These notes report only estimates from a machine-learned model of what the named methods would give, not calculations or measurements. Some random noise has been added.

With ML-estimated HSE06, the binding energy for interstitial F as a nearest neighbour of the Li_i defect in Y2O3 (remark: all defects neutral) is 4.01 eV.
We report the ML-estimated r2SCAN dopant segregation energy for Sc at an interstitial site at the buried interface of Ag (fcc)-covered SiGe(001) (remark: an idealized interface) as -2.40 eV.
For a single Fe interstitial located at the Si(001)/VN boundary (remark: an idealized interface), the dopant segregation energy (positive if the dopant prefers the semiconductor interior to every interface site) at the ML-estimated r2SCAN level of theory is -1.1 eV.
Based on ML-estimated HSE06, the association energy (energy released on pairing, with all species neutral) for the nearest-neighbour pair of a single Mg atom replacing Si and a substitutional Y atom in silicon is estimated at about 2.48 eV.
In the ML-estimated HSE06 description of α-quartz SiO2 with Re on the Si sublattice sitting right next to a single N atom replacing O, the complex binding energy (sum of the two neutral formation energies minus that of the neutral pair) is 3.4 eV.
Method: ML-estimated HSE06; property: interstitial trapping energy (energy before capture minus energy after, neutral charge states throughout); structure: the vacancy-centred B2V cluster in Si with interstitial Pt attached; value: 4.5 eV.
Going by ML-estimated HSE06, the defect binding energy (pair and separate parts all uncharged, positive means bound) for a pair of adjacent defects in Si (Fd-3m) comprising a single Ru atom replacing Si and a single Cr atom replacing Si should be 1.2 eV.
Q: What is the ML-estimated r2SCAN segregation energy per dopant atom for the Pt interstitial at the Ge(111) face beneath a layer of W (remark: an idealized interface)? A: -2.45 eV.
